- trigonal F₆K₂Re (P-3m1, No. 164): ML-r²SCAN+SOC VB spin splitting 0.00 meV
- rhombohedral CGaNbZr (R3m, No. 160): ML-DFT-r2SCAN ρ_0 × λ 22.1 ×10⁻¹⁶ Ω m²